Estimates only: a machine-learned model predicted what each named method would give, and no value below is a calculation or measurement. Some random noise has been added.

[surrogate hybrid DFT (HSE06)] The total binding energy (fully separated minus clustered, neutral charge states throughout) for a dopant-vacancy complex of composition Te3MgV in diamond-cubic Ge (Fd-3m) is 8.5 eV.
For one zinc atom in an interstitial position held at a cluster of two N substituted next to a vacancy in diamond cubic Si, the incremental binding energy (separate cluster and interstitial minus the combined complex, all neutral) at the surrogate hybrid DFT (HSE06) level of theory is 3.7 eV.
If surrogate DFT (r2SCAN) is used for the Ni(001)/tetragonal zirconia-type HfO2(101) interface after the addition of boron impurities at 2.2e14 cm⁻² (remark: not checked against measurements), the resulting relaxed separation energy per unit area is 1.0 J m-2.
[surrogate hybrid DFT (HSE06)] The pair binding energy (neutral pair from neutral constituents, positive = bound) for a substitutional Re impurity at the Sr site next to an interstitial Au atom in tetragonal SrTiO3 is 4.9 eV.
Here the pair binding energy (neutral pair from neutral constituents, positive = bound) for a complex of a Si-site vacancy and an As substitutional on O in Si₂N₂O (Cmc2₁, #36) is given by surrogate hybrid DFT (HSE06) as about 7.6 eV.
The table lists the surrogate hybrid DFT (HSE06) Eb (neutral pair from neutral constituents, energy cost of separating the pair) for Co on Ge's site next to interstitial Cu in diamond-cubic Ge (Fd-3m) as 1.5 eV.
Estimated interfacial dopant segregation energy for the molybdenum interstitial at the Ge(001) face beneath a layer of ErSi (remark: an idealized interface) (surrogate DFT (r2SCAN)): -1.7 eV.
Surrogate hybrid DFT (HSE06) predicts the binding energy Eb (positive = bound) for neutral defects for a pair made of vanadium in an interstitial position and an O atom occupying a Ge lattice site in zinc blende SiGe (ordered arrangement of the alloy atoms) to be 2.4 eV.
The entry for one silver atom in an interstitial position placed at the amorphous Al0.6Nd0.4O1.5-on-Si(001) interface (remark: an idealized interface; a learned potential made the glass) records the surrogate DFT (r2SCAN) interface segregation energy (lowest-energy interface site minus semiconductor bulk site) as -1.32 eV.
The surrogate DFT (r2SCAN) result for the work of separation after relaxation of an overlayer of Sn(100) on YF3(001) with chromium at 0.62 monolayer coverage at the buried interface (remark: not checked against measurements) is about 0.3 J m-2.
